Source of all values: a machine-learned model estimating the named method's output, not calculations or measurements. Some random noise has been added.

The surrogate DFT-HSE06 binding energy of the complex (neutral pair from neutral constituents, positive = bound) for the complex formed by a H atom occupying an O lattice site and the Cr interstitial in θ-Al2O3 (C2/m) is 3.1 eV.
The surrogate DFT-HSE06 functional places the trap binding energy (last interstitial only, all species neutral, positive if trapped) for the complex formed when an interstitial Ru atom joins a vacancy decorated with three S on adjacent substitutional sites in diamond cubic Si (#227) at 1.7 eV.
For interstitial Li next to interstitial W in diamond cubic Si (Fd-3m), the E_bind (isolated defects minus complex) for neutral pair from neutral constituents at the surrogate DFT-HSE06 level of theory is 0.4 eV.
For the titanium–phosphorus complex (Tiᵢ–P_Ti) in anatase titanium dioxide (I4₁/amd), surrogate DFT-HSE06 gives the binding energy (positive = bound) for neutral defects as 0.6 eV.
The surrogate DFT-HSE06 value of the E_bind (neutral defects, isolated defects minus complex) for the silver–copper complex (Ag_i–Cu_Zr) in O4 Si1 Zr1 (I4_1/amd, tetragonal) is 6.5 eV.
The surrogate DFT-HSE06 number for the association energy (neutral pair from neutral constituents, energy cost of separating the pair) of the (F_Si–Ru_Si) defect complex in Si (elemental silicon) is 2.6 eV.
Modelling Ru (0001)/IrSi (011) (MnP structure) with S at 5.8 atoms per nm² between film and substrate (remark: not checked against measurements) with surrogate DFT-r2SCAN, one finds that the relaxed separation work is about 1.0 J/m².
In surrogate DFT-HSE06, the binding energy E$_{b}$ (neutral defects, positive means attraction) associated with the Zn-Pt pair (Zn$_\text{i}$–Pt$_\text{i}$) in wurtzite AlN (P6$_{3}$mc) is about 2.1 eV.
Q: What is the surrogate DFT-HSE06 stepwise interstitial binding energy for a single Zn interstitial bound to a complex of one vacancy and one B on adjoining lattice sites in diamond-cubic Ge (remark: all defects neutral)? A: 4.72 eV.
This section concerns the complex formed when one H atom in an interstitial position joins the vacancy-centred Se2V cluster in Si-I (remark: all defects neutral), whose binding energy of the added interstitial in surrogate DFT-HSE06 is 2.5 eV.
Turning to a complex of F incorporated on the Te sublattice and Cl at an interstitial site in zinc blende ZnTe, the surrogate DFT-HSE06 pairing energy for neutral defects (positive = bound) amounts to about 3.80 eV.
The short answer is that the surrogate DFT-r2SCAN segregation energy (minimum dopant energy over interface sites minus its energy within the semiconductor) for one S atom in place of a host Si atom at the buried interface of Au (fcc)-covered Si (111) (remark: an idealized interface) is about -1.5 eV.
